Machine-learning estimates for real and hypothetical materials

compound; space group; method; result
LaB13; Fm-3c; ML-r²SCAN; interband imaginary permittivity ε″ at 1.25 eV 1.54
RuLaGe3; I4mm; ML-r²SCAN; ρλ figure of merit along the worst transport axis 21.5 ×10⁻¹⁶ Ω m²